Surrogate-model predictions

| Formula | Method | Interfacial work of separation [J m-2] |
|---|---|---|
| TaB2(10-12) on ZrAl3(001) | ML-r²SCAN+rVV10 | 3.3 |
| BaAg5(11-21) on HoTl(100) | ML-r²SCAN+rVV10 | 2.2 |